Machine-learning estimates for real and hypothetical materials.

We ran ML-r2SCAN meta-GGA on ZrTi3Cr3In6Cu11 [R3m] and found that its mean sound speed is 2.86 km s⁻¹. We ran ML-r2SCAN meta-GGA on BaTa6V2Hg3O23 [P1] and found that its mean sound speed is 3.12 km s⁻¹. We ran ML-r2SCAN meta-GGA on La3CuAl2 intermetallic [P4/mmm] and found that its mean sound speed is 2.34 km s⁻¹. We ran ML-r2SCAN+U on MnNi3SbAs3O12 [I-4c2] and found that its mean sound speed is 3.61 km s⁻¹. When Ca2Bi3Sb3O14 [R-3m] is calculated with ML-r2SCAN meta-GGA, the mean sound speed is 3.73 km s⁻¹. When HgNi2NaF6 (mercury nickel sodium fluoride) [P21/c] is calculated with ML-r2SCAN meta-GGA, the mean sound speed is 2.38 km s⁻¹. When Be4Cu3SnO9 (beryllium copper tin oxide) [P1] is calculated with ML-r2SCAN meta-GGA, the mean sound speed is 4.37 km s⁻¹. We ran ML-r2SCAN meta-GGA on Lu3Al intermetallic [Pm-3m] and found that its mean sound speed is 2.33 km s⁻¹.